Surrogate-model predictions

| Formula | Symmetry | System | Theory | Result |
|---|---|---|---|---|
| monoclinic hafnium(IV) oxide | #14 | V_Hf-mediated Ni_Hf diffusion, q=-2 | estimated DFT-r2SCAN | migration barrier 3.34 eV |
| beta-carborundum | - | Pt–N defect pair (Pt_Si–N_i) | ML-estimated DFT-HSE06 | binding energy of the complex (Pt_Si^0 + N_i^0 → (Pt_Si-N_i)^0, energy released on pairing) 1.66 eV |